Surrogate-model predictions

silicon, Ag_Si-B_Si complex / ML-estimated HSE06 / neutral binding energy 0.8 eV
rock-salt MgO, nearest-neighbour pair of the B-on-Mg substitution and S occupying one O site / surrogate HSE06 / binding energy evaluated at the valence band's top 2.13 eV
wurtzite gallium(III) nitride [P6₃mc], defect pair of a vanadium interstitial and Sn replacing Ga / ML-predicted DFT-HSE06 / binding energy (positive if they attract) (Sn_Ga(+1) + vanadium_i(+1) → Sn_Ga–vanadium_i(+2)) -0.37 eV
monoclinic HfO2, nearest-neighbor pair of an O atom at an interstitial site and a Fe interstitial / ML-predicted HSE06 / stabilization energy of the pair in Fe_i(0) + O_i(-2) → Fe_i–O_i(-2) 0.36 eV
alpha-SnO [P4/nmm], complex of an Al_Sn substitution and potassium in place of one tin atom / ML-HSE06 / binding energy (attraction positive) for Al_Sn(-1) + K_Sn(-1) → Al_Sn–K_Sn(-2) -0.01 eV
4H-SiC, Cl on Si's site next to interstitial Co / ML-predicted HSE06 / pair binding energy at total charge -1 2.26 eV
α-quartz SiO2, Mg occupying one Si site next to a single Ag atom replacing Si / ML-HSE06 / reaction energy gain for Ag_Si(0) + Mg_Si(+1) → Ag_Si–Mg_Si(+1) 2.7 eV
zinc-blende GaAs, complex of one H atom in an interstitial position and F at a site normally held by As at nearest-neighbour separation / surrogate HSE06 / binding energy (positive if they attract) (between neutral defects) 2.13 eV